Estimates, from a fitted model

# ML-estimated bulk modulus B [GPa]; ML-estimated enthalpy of formation [eV/atom]; ML-estimated volume per atom [Å³/atom]
CsSi₂CoO₆: 61, -2.58, 14.63
S2Pb3Br2: 28, -0.72, 28.8
tetragonal Tc₂Bi (#139): 140, 0.21, 18.24
Sm2Sc3F15: 59, -4.27, 17.07
Fe₃LaN₂O₁₁: 100, -1.53, 11.69
cubic HgCu (#221): 90, 0.00, 16.10
TiNbInC: 160, -0.63, 15.11
Tm2Hf4CN6: 220, -1.86, 12.23
Ba3MnO5: 80, -2.73, 16.78
Na₂Mg₂Co₀.₃Ru₀.₇H₈: 39, -0.31, 10.54
RbEuFe4Sb4: 41, -0.34, 23.8
NaLaNiSeO₆: 100, -2.01, 12.49
MgBr₀.₀₈Cl₁.₉₂O₆: 21, -0.69, 14.32
Sr₂Cu₀.₅Pd₁.₅In: 52, -0.59, 25.5
NdVAsO0.85F0.15: 100, -2.12, 17.18
PZr₂: 140, -1.22, 18.69
SmBiAg3: 69, -0.39, 22.3
CaLiH6: 29, -0.30, 9.20
rhombohedral Ga₆As (#166): 55, -0.09, 20.9
NiH₂: 140, 0.01, 5.85
Sc₂B: 90, -0.52, 17.32
Ca2GaNbO6: 170, -3.03, 11.49
S6I2O11: 12, -1.01, 19.01
SbV: 80, -0.22, 18.93